Estimated by a model fitted to DFT

[ML-estimated HSE06] monoclinic hafnium oxide, complex of a vacancy on the O sublattice and substitutional Se on the O site: binding energy (positive if they attract) (Se_O(+2) + v_O(+2) → Se_O–v_O(+4)) = 0.47 eV
[estimated HSE06] wurtzite aluminum nitride, complex of the H interstitial and substitutional Sn on the Al site: binding energy (positive if they attract) (Sn_Al(+1) + H_i(+1) → Sn_Al–H_i(+2)) = -0.52 eV
[ML-HSE06] silicon-I, complex of the vanadium interstitial and Sn on a lattice site: binding energy (positive if they attract) (Fermi level at mid-gap) = 0.17 eV
[ML-estimated HSE06] α-quartz GeO2 in P3121, vacancy of Ge next to interstitial C: binding energy (positive if they attract) (v_Ge(0) + C_i(0) → v_Ge–C_i(0)) = 6.57 eV
[ML-HSE06] 4H-SiC in P63mc, F on C's site next to Se on C's site: binding energy (positive if they attract) (between neutral defects) = 1.65 eV
[ML-estimated HSE06] α-quartz silica in P3221, complex of substitutional S on the O site and substitutional Cd on the Si site: binding energy (positive if they attract) (Cd_Si(-2) + S_O(0) → Cd_Si–S_O(-2)) = 0.81 eV
[ML-predicted HSE06] α-gallium nitride, complex of substitutional Sc on the Ga site and substitutional Nb on the Ga site: binding energy (positive if they attract) (Nb_Ga(0) + Sc_Ga(0) → Nb_Ga–Sc_Ga(0)) = 0.22 eV
[estimated HSE06] zincblende gallium arsenide, complex of substitutional Y on the Ga site and substitutional Sn on the Ga site: binding energy (positive if they attract) (between neutral defects) = -0.01 eV
[surrogate HSE06] beta-gallium oxide, complex of the Cr interstitial and substitutional Ba on the Ga site: binding energy (positive if they attract) (Fermi level at the host's own trapped hole's level) = 0 eV
[ML-HSE06] cubic aluminum arsenide, complex of the Li interstitial and substitutional C on the As site: binding energy (positive if they attract) (between neutral defects) = 2.52 eV
[ML-estimated HSE06] wurtzite zinc oxide in P63mc, complex of the Co interstitial and a vacancy on the Zn sublattice: binding energy (positive if they attract) (Fermi level at the valence band's top) = 2.65 eV
[estimated HSE06] IGZO (InGaZnO4) in P2/m, complex of substitutional Sn on the Zn site and substitutional Be on the Ga site, ordered alloy structure: binding energy (positive if they attract) (Fermi level at the conduction band's bottom) = 0.87 eV
[ML-HSE06] hafnium silicate (HfSiO4) in I41/amd, complex of substitutional Mn on the Si site and substitutional Mg on the Si site: binding energy (positive if they attract) (Mg_Si(-1) + Mn_Si(+1) → Mg_Si–Mn_Si(0)) = 1.02 eV
[ML-estimated HSE06] monoclinic zirconia in P21/c, complex of a native O interstitial and substitutional Y on the Zr site: binding energy (positive if they attract) (Y_Zr(-1) + O_i(0) → Y_Zr–O_i(-1)) = 0.28 eV